Neural-network predictions:

Crystal	Space group	System	Functional	Remark	Result
amorphous Ge34Pb33Se33	-	-	ML-r2SCAN with HSE06's shift	a learned potential made the glass; this method failed a lab check	predicted Tauc gap 0.65 eV
cubic Ag3NbS4	P-43m	Nb-on-Ag antisite defect	ML-HSE06 hybrid DFT	further charges may be stable	transition level above valence band (+1/0) 0.82 eV
LaYGa2	P4/mmm	-	ML-r2SCAN meta-GGA	-	predicted band gap 0.00 eV
AgZn2InS4	I-42m	(102) surface	ML-RPBE	-	adsorption energy of CO by RPBE -0.25 eV
orthorhombic Co2InSm	Pmma	Co_In–In_Co double antisite, charge: 0	ML-r2SCAN meta-GGA	-	energy to exchange two nearby atoms 1.22 eV
monoclinic Cu4Fe12Ga2Y9Zn6	C2/c	-	ML-r2SCAN meta-GGA	-	formation energy -0.17 eV per atom
rhombohedral Ca7Cu3Ge2O14	R-3c	-	ML-r2SCAN meta-GGA	-	bulk modulus 115 GPa
tetragonal Al4CaRhSi2	P4/mmm	-	ML-r2SCAN meta-GGA	-	phonon-limited resistivity at 300 K 22.3 μΩ cm
orthorhombic CaHgPSbSr	Cmc21	-	ML-r2SCAN+rVV10	without LO-TO splitting	highest zone-center phonon 285 cm⁻¹
Cu(111) on CaCO3(10−14) (calcite structure)	-	-	ML-r2SCAN+rVV10	this method failed a lab check	work of separation 0.59 J/m²
tetragonal BaFe2Nb2O12Pb3	P42nm	Mn replacing Ba	ML-HSE06 hybrid DFT	further charges may be stable	transition level above valence band (+1/0) 0.91 eV
Al0.5Ga0.5As0.6875Sb0.3125/AlAs1−xSbx (x = 0.3125) heterojunction, coherently strained to (110)-oriented InP	-	-	ML-HSE06+SOC	this method failed a lab check	hole barrier from the first layer into the second 0.24 eV